AlGaAs2(110) with an IrSn2 overlayer by ML-r2SCAN with HSE06 band edges (remark: this method failed a lab check) → Schottky barrier to the conduction band 1.01 eV
β-Al1.5In0.5O3/β-AlGaO3 on β-Al0.5Ga1.5O3(001) by an ML model of a dielectric-dependent hybrid + SOC (remark: this method failed a lab check) → barrier height for electrons going from β-Al1.5In0.5O3 to β-AlGaO3 0.15 eV
ClFeO3Zn2 in #129, (101) surface plane, from the bulk band edges by ML-r2SCAN+U → VBM depth below vacuum 6.61 eV
La5NaO9Pb in #14, native La interstitial (La_i) by ML-HSE (remark: further charges may be stable) → (0/-) acceptor level above the valence band 3.11 eV